Values estimated by a neural network for known or invented materials

## ordered Cd₀.₂₅Zn₀.₇₅S (Pmn2₁, #31), Y(Zn)
ML-r2SCAN+rVV10 with HSE06 band edges results
remark: further charges may be stable
donor level (+1/0) above Ev: 2.96 eV

## Na₄Ca₄Ag₄Ir₂F₂₅ (P4/nmm, #129)
ML-r²SCAN results
shear modulus: 21.2 GPa

## largely disordered VSc on amorphous ZrO2 with 4.5 O/nm² between them
ML-r²SCAN results
remark: a learned potential made the glass; this method failed a lab check
effective work function of the metal on the dielectric: 3.45 eV

## Ba₅Mg₃Te₆S₁₂ (P-1, #2)
ML-r2SCAN+rVV10 results
predicted band gap: 0.72 eV

## glassy Ga₀.₆Y₀.₄O₀.₈₈N₀.₄₁
ML-r²SCAN results
remark: a learned potential made the glass
E_form: -2.22 eV per atom

## BaNi₄Mo₂O₈ (P6₃/mmc, #194)
ML-r²SCAN results
formation energy: -1.66 eV per atom

## Al₁₂In₇As₃Se₇S₁₀ (P-1, #2), Al(In)
ML-r2SCAN with HSE06 band edges results
remark: further charges may be stable
acceptor ionization energy (0/-1): 1.75 eV

## Hf2Ga3 on Si(111), with segregated Bi
ML-r²SCAN results
interfacial energy: 1.12 J/m²

## (100)-oriented RhPt₅Sn₂ surface (Pbam, #55)
ML-r²SCAN results
surface energy γ: 1.72 J/m²

## (041)-oriented BaAlSn₃ surface (Cmcm, #63)
an ML model of the study of adsorption in HSE06 (starting from r2SCAN's structures) results
CO adsorption energy (HSE06): -0.40 eV

## amorphous Si57Al39B4 oxide
ML-r2SCAN with HSE06's shift results
remark: a learned potential made the glass; this method failed a lab check
predicted Tauc band gap: 6.51 eV

## glassy SrO-GeO₂-HfO₂ (20 mol% GeO₂ and 12 mol% HfO₂, balance SrO)
ML-r2SCAN+rVV10 results
remark: a learned potential made the glass
volumetric mass density: 5.08 g cm⁻³

## TiTcFeSb (F-43m, #216)
ML-r²SCAN results
effective mass of a hole (m*h): 0.37 mₑ

## Sc₂Rh₅OSi₂ (P4/mbm, #127)
ML-r²SCAN results
predicted band gap: 0.00 eV

## MoGe₂(001) (Pnma)/Bi₂MgO₆(110) (P4₂/mnm)
ML-r2SCAN+rVV10 with HSE06 band edges results
remark: this method failed a lab check
n-type barrier height: -1.01 eV

## CaEu2TeO6 (P21/c)
ML-r²SCAN results
plasma frequency ωp: 0.36 eV